These calculated values have been blurred a little, so none is exact

1. 4H-SiC, Ti on Si's site next to a vacancy of Si: approximate HSE06 (remark: Ti_Si–v_Si(0) can rearrange into a lower defect; Ti_Si–v_Si(-1) can rearrange into a lower defect; Ti_Si–v_Si can rearrange into a lower defect) transition level above valence band (0/-1) 0.63 eV
2. wurtzite AlN, Ge on Al's site next to Zr on Al's site: approximate HSE06 (remark: the host may rearrange around Ge_Al–Zr_Al(-2)) thermodynamic -1/-2 level above the valence band 5.63 eV
3. InP, 0 state of S substituting P and migrating via a P vacancy, zinc-blende: approximate r2SCAN migration barrier (in all three dimensions) 2.25 eV
4. wurtzite GaN, Zn on the Ga sublattice directly beside a single Mg atom replacing Ga: approximate HSE06 complex binding energy for total charge -1 0.12 eV